Machine-learning estimates, not calculations

formula; theory; remark; result
cubic YZn(111) with a tetragonal Nb4O5(201) overlayer; ML-r2SCAN+rVV10; -; work per unit area to separate the interface into two free surfaces 2.17 J m-2
cubic ThN(100) with a tetragonal MnGa(001) overlayer; ML-r2SCAN+rVV10; -; work per unit area to separate the interface into two free surfaces 2.22 J m-2
Cr(110) on VN(001) (rock salt structure); ML-r2SCAN+rVV10; this method has passed no lab check, and failed one on pairs that react; reversible work per unit area to separate the interface into two free surfaces 3.18 J m-2
tetragonal NbGa3(101) with an orthorhombic Ni2Si(001) overlayer; ML-r2SCAN+rVV10; -; work per unit area to separate the interface into two free surfaces 3.85 J m-2
Immm Ti3B4(001) on Fm-3m TaN(100); ML-r2SCAN+rVV10; -; work per unit area to separate the interface into two free surfaces 5.15 J m-2
cubic Ir(110) with a hexagonal Zr(0001) overlayer; ML-r2SCAN+rVV10; -; work per unit area to separate the interface into two free surfaces 6.52 J m-2
hexagonal Zr5Al3C(10-10) with a hexagonal Zr(0001) overlayer; ML-r2SCAN+rVV10; -; work per unit area to separate the interface into two free surfaces 3.31 J m-2
tetragonal IrO2(100) with a tetragonal FeNi(001) overlayer; ML-r2SCAN+rVV10; -; work per unit area to separate the interface into two free surfaces 4.47 J m-2
hexagonal Cr2AlC(10-10) with a tetragonal TiH2(112) overlayer; ML-r2SCAN+rVV10; -; work per unit area to separate the interface into two free surfaces 1.75 J m-2
Tl(0001)/BeAl2O4(100) interface; ML-r2SCAN+rVV10; this method failed a lab check: a work of adhesion's change between two substrates; reversible work per unit area to separate the interface into two free surfaces 0.89 J m-2
cubic PbTe(100) with a monoclinic MoO2(010) overlayer; ML-r2SCAN+rVV10; this method failed a lab check: work of separation; work per unit area to separate the interface into two free surfaces 0.5 J m-2
F-43m CdS(110) on Pm-3m BaZrO3(100); ML-r2SCAN+rVV10; -; work per unit area to separate the interface into two free surfaces 0.7 J m-2
cubic LaMg2(111) with a cubic Cu(100) overlayer; ML-r2SCAN+rVV10; -; work per unit area to separate the interface into two free surfaces 2.44 J m-2
tetragonal XeIF7(001) with a cubic NbC(100) overlayer; ML-r2SCAN+rVV10; this method failed a lab check: work of separation; work per unit area to separate the interface into two free surfaces 0.62 J m-2
Zr(0001) on N-ended Ta2N(−12−11) (ε-Fe2N structure); ML-r2SCAN+rVV10; this method has passed no lab check, and failed one on pairs that react; reversible work per unit area to separate the interface into two free surfaces 4.74 J m-2
orthorhombic RuAl2(001) with a hexagonal Pt2B(10-10) overlayer; ML-r2SCAN+rVV10; this method failed a lab check: work of separation; work per unit area to separate the interface into two free surfaces 3.79 J m-2
tetragonal CaZnF4(001) with a cubic ScSb(100) overlayer; ML-r2SCAN+rVV10; this method failed a lab check: work of separation; work per unit area to separate the interface into two free surfaces 0.67 J m-2
orthorhombic GdAlO3(001) with an orthorhombic Mo2C(010) overlayer; ML-r2SCAN+rVV10; this method failed a lab check: work of separation; work per unit area to separate the interface into two free surfaces 2.45 J m-2
trigonal Ta2C(10-10) with a cubic ScRh3(100) overlayer; ML-r2SCAN+rVV10; -; work per unit area to separate the interface into two free surfaces 6.28 J m-2
Im-3m Li(110) on Cmcm TiSi2(001); ML-r2SCAN+rVV10; -; work per unit area to separate the interface into two free surfaces 1.91 J m-2
Pmmn CuTe(001) on Fd-3m HfMo2(100); ML-r2SCAN+rVV10; -; work per unit area to separate the interface into two free surfaces 2.52 J m-2
orthorhombic TaB(111) with a monoclinic NbAs2(001) overlayer; ML-r2SCAN+rVV10; -; work per unit area to separate the interface into two free surfaces 3.88 J m-2
cubic Si(110) with an orthorhombic HfSi(110) overlayer; ML-r2SCAN+rVV10; this method failed a lab check: work of separation; work per unit area to separate the interface into two free surfaces 2.59 J m-2
cubic Ba2MgWO6(110) with a cubic Mo(100) overlayer; ML-r2SCAN+rVV10; this method failed a lab check: work of separation; work per unit area to separate the interface into two free surfaces 1.79 J m-2
rhombohedral AgScO2(01-12) with a tetragonal PaAs2(001) overlayer; ML-r2SCAN+rVV10; this method failed a lab check: work of separation; work per unit area to separate the interface into two free surfaces 1.48 J m-2
tetragonal CuGaSe2(101) with a cubic FeNi3(110) overlayer; ML-r2SCAN+rVV10; this method failed a lab check: work of separation; work per unit area to separate the interface into two free surfaces 2.06 J m-2
rhombohedral Al4C3(0001) with a hexagonal V2AlC(0001) overlayer; ML-r2SCAN+rVV10; this method failed a lab check: work of separation; work per unit area to separate the interface into two free surfaces 2.37 J m-2
cubic BAs(111)A with a rhombohedral Pt3Te4(0001) overlayer; ML-r2SCAN+rVV10; this method failed a lab check: work of separation; work per unit area to separate the interface into two free surfaces 0.43 J m-2
cubic PaN(111) with a hexagonal VB2(10-12) overlayer; ML-r2SCAN+rVV10; -; work per unit area to separate the interface into two free surfaces 4.02 J m-2
cubic ZnS(111)B with a cubic CaF2(111) overlayer; ML-r2SCAN+rVV10; -; work per unit area to separate the interface into two free surfaces 0.53 J m-2
P63/mmc Zn(0001) on R-3m PdCoO2(0001); ML-r2SCAN+rVV10; -; work per unit area to separate the interface into two free surfaces 4.15 J m-2
tetragonal MnIr(112) with an orthorhombic HfSi(001) overlayer; ML-r2SCAN+rVV10; -; work per unit area to separate the interface into two free surfaces 3.87 J m-2